{"compound": "RbCdBr3", "space_group": "P63/mmc", "method": "ML-r2SCAN+rVV10", "effective hole mass [m_e]": 1.71}
{"compound": "MgAg8Pd3O8", "space_group": "C2/m", "method": "ML-DFT (r2SCAN)", "effective hole mass [m_e]": 1.70}